| Crystal | Symmetry | Method | Result |
|---|---|---|---|
| Ta2N (0001) | R-3m, #166 | ML-r2SCAN+D4 | work function 5.0 eV |
| Sc2Sb on 4H-SiC(000-1) | - | ML-r²SCAN | interface energy 1.2 J/m² |